compound	space group	method	remark	result
Cs₅RbLi₃AcBi₄	P2₁/m	ML-r2SCAN+rVV10	-	estimated electronic band gap 0.9 eV
CaMnSi₃O₉	P6̄c2	ML-r2SCAN+U	-	incompressibility 140 GPa
Zn4Te3Se	P2/c	ML-r2SCAN+rVV10	-	estimated electronic band gap 1.4 eV
Ga₀.₁₂₅Al₀.₈₇₅As/In₀.₀₆₂₅Ga₀.₉₃₇₅As₀.₃₁₂₅P₀.₆₈₇₅ heterojunction, strained to GaAs (001)	-	ML-HSE06+SOC	this method failed a lab check	VBM of Al₀.₈₇₅Ga₀.₁₂₅As relative to In₀.₀₆₂₅Ga₀.₉₃₇₅As₀.₃₁₂₅P₀.₆₈₇₅ -0.3 eV